Ag2Mo3OS6 (P-62m)
functional: ML-DFT-r2SCAN
formation energy: -0.8 eV atom⁻¹

KAuBr3Cl3 (Fmm2)
functional: ML-r2SCAN+rVV10
formation energy: -0.8 eV atom⁻¹

Sr3CaPd (C2221)
functional: ML-r2SCAN+rVV10
formation energy: -0.3 eV atom⁻¹

AlSi2 (I41/amd)
functional: ML-DFT-PBEsol
formation energy: 0.1 eV atom⁻¹

CuMgGaSe3 (Cm)
functional: ML-r2SCAN+rVV10
formation energy: -0.8 eV atom⁻¹

Mn2Zn4Fe14As7O36 (Cm)
functional: ML-r2SCAN+U
formation energy: -1.5 eV atom⁻¹

Sc2Co9Pd (P4/mmm)
functional: ML-DFT-r2SCAN
formation energy: -0.1 eV atom⁻¹

Ti5O(AsO4)6 (R-3)
functional: ML-r2SCAN+rVV10
formation energy: -2.2 eV atom⁻¹

Li9NiCo5Si5O20 (Pc)
functional: ML-r2SCAN+U
formation energy: -2.3 eV atom⁻¹

Sr3Lu2Ni2Nb2As2N6S (I4mm)
functional: ML-DFT-r2SCAN
formation energy: -1.3 eV atom⁻¹

Ce2Hf2O5Se2 (I4/mmm)
functional: ML-DFT-r2SCAN
formation energy: -3.3 eV atom⁻¹

Sm2Lu3Hf12Tc4Ge10 (P42/mnm)
functional: ML-DFT-r2SCAN
formation energy: -0.7 eV atom⁻¹

Y2Ru3In5 (Cmc2_1)
functional: ML-DFT-r2SCAN
formation energy: -0.3 eV atom⁻¹

AgPdAuO4 (P2/m)
functional: ML-DFT-r2SCAN
formation energy: -0.3 eV atom⁻¹

BaMg6In2 (P3m1)
functional: ML-DFT-r2SCAN
formation energy: -0.2 eV atom⁻¹

CaFe2Ni9WO16 (P-1)
functional: ML-r2SCAN+U
formation energy: -1.6 eV atom⁻¹